Surrogate-model predictions

YH2 (111) (Fm-3m) on a NiSb2 (010) (Pnnm) substrate by surrogate r²SCAN+rVV10 -> work of separation W_sep 1.36 J/m²